Rough figures, taken from calculations and perturbed at random.

The approximate hybrid DFT (HSE06) functional places the acceptor level (0/−1) below Ec for the In–C complex (In_Ga–C_N) in wurtzite gallium nitride (P6₃mc, No. 186) at about 1.87 eV.
In approximate hybrid DFT (HSE06), the double acceptor level (−1/−2) below Ec associated with the Sn–S complex (Sn_C–S_C) in cubic diamond (carbon) (remark: S_C–Sn_C(-1) has rearranged away from the named sites; the host may rearrange around S_C–Sn_C(-1); S_C–Sn_C(-1) may not be converged; S_C–Sn_C(-2) has rearranged away from the named sites; the host may rearrange around S_C–Sn_C(-2); S_C–Sn_C(-2) may not be converged) is 0.23 eV.
The value we adopt for the approximate hybrid DFT (HSE06) double donor level (+2/+1) below Ec of the vacancy–Mg complex (V_N–Mg_B) in h-boron nitride (P6₃/mmc, No. 194) (remark: at or just beyond a band edge in HSE06) is about 5.34 eV.
Property: acceptor level (0/−1) below Ec; system: Mn on Ga's site next to Sc on Ga's site in wurtzite GaN (P63mc); approximate hybrid DFT (HSE06) value: about 1.2 eV.
Entry for the Sn–Li complex (Sn_In–Li_Zn) in InGaZnO₄ (IGZO) (P2/m, No. 10, an ordered alloy): approximate hybrid DFT (HSE06) double donor level (+2/+1) below Ec = 2.9 eV.
